Machine-learning estimates for real and hypothetical materials (not first-principles results)

monoclinic Pd5Te4 (No. 3) / ML-r²SCAN+rVV10 / predicted electronic band gap 0.00 eV
monoclinic YZn2NbO6 (No. 8) / ML-DFT-r2SCAN / predicted electronic band gap 3.08 eV
orthorhombic Ca3CuAu2 (No. 62) / ML-r²SCAN+rVV10 / predicted electronic band gap 0.00 eV
trigonal NiTiMoO6 (No. 150) / ML-r²SCAN+U / predicted electronic band gap 2.19 eV